Crystal  Symmetry  Case  Method  Formation energy [eV]
LaTm3Se3S3  I213, no. 199  neutral vacancy on the S sublattice (VS), S-rich  ML-r2SCAN  4.83
Y4CuAu3Al4  P63/mmc, no. 194  neutral vacancy on the Cu sublattice (VCu), Cu-rich  ML-r2SCAN  1.59